Machine-learning estimates, not calculations

Formula & Method & Remark & Ideal work of separation [J m-2] \\
\hline
R-3m RbLaO2(10-14) on Fm-3m CaF2(110) & ML-predicted r2SCAN+rVV10 & - & 0.88 \\
rhombohedral NaRhO$_{2}$(10$\bar{1}$4)/rhombohedral Ba$_{2}$BiSbO$_{6}$(01$\bar{1}$2) junction & ML-predicted r2SCAN+rVV10 & - & 0.81 \\
hexagonal V$_{2}$AlC(10$\bar{1}$0)/cubic PbSe(100) junction & ML-predicted r2SCAN+rVV10 & this method failed a lab check: work of separation & 1.03 \\
orthorhombic FeAl$_{3}$Si$_{2}$(100)/orthorhombic InS(010) junction & ML-predicted r2SCAN+rVV10 & this method failed a lab check: work of separation & 1.3 \\
hexagonal Ti$_{5}$Si$_{3}$(10$\bar{1}$1)/tetragonal PdHg(110) junction & ML-predicted r2SCAN+rVV10 & - & 3 \\
rhombohedral NaTmS$_{2}$(10$\bar{1}$4)/orthorhombic Sb$_{2}$Se$_{3}$(100) junction & ML-predicted r2SCAN+rVV10 & - & 0.31 \\
cubic BaMoO$_{3}$(111)/trigonal La$_{2}$O$_{3}$(0001) junction & ML-predicted r2SCAN+rVV10 & this method failed a lab check: work of separation & 1.22 \\
Nb$_{2}$C(01$\bar{1}$2) (anti-CdI2 type) covered by In(101) & ML-predicted r2SCAN+rVV10 & this method has passed no lab check, and failed one on pairs that react & 2.62 \\
hexagonal WN(10$\bar{1}$0)/rhombohedral TlBiTe$_{2}$(10$\bar{1}$4) junction & ML-predicted r2SCAN+rVV10 & this method failed a lab check: work of separation & 0.56 \\
P213 RhSi(110) on P63/mmc Pt2Si3(10-10) & ML-predicted r2SCAN+rVV10 & - & 2.55 \\
orthorhombic Cu$_{3}$Sn(001)/4H-CdBr$_{2}$(0001) [4H polytype] junction & ML-predicted r2SCAN+rVV10 & this method failed a lab check: work of separation & 0.25 \\
orthorhombic Ir$_{2}$Si(001)/rock-salt LiH(100) junction & ML-predicted r2SCAN+rVV10 & this method failed a lab check: work of separation & 1.38 \\
hexagonal LaCu$_{2}$(10$\bar{1}$1)/tetragonal Zr$_{3}$Ge(100) junction & ML-predicted r2SCAN+rVV10 & - & 2.52 \\
fcc Pt(100)/trigonal Li$_{2}$CeP$_{2}$(10$\bar{1}$1) junction & ML-predicted r2SCAN+rVV10 & this method failed a lab check: work of separation & 3 \\
I4/mcm Hf2Si(001) on Pnnm CaBr2(010) & ML-predicted r2SCAN+rVV10 & this method failed a lab check: work of separation & 0.86 \\
Ti$_{5}$Si$_{3}$(10$\bar{1}$0) (Mn5Si3 type) covered by Ti(0001) & ML-predicted r2SCAN+rVV10 & this method has passed no lab check, and failed one on pairs that react & 4.32 \\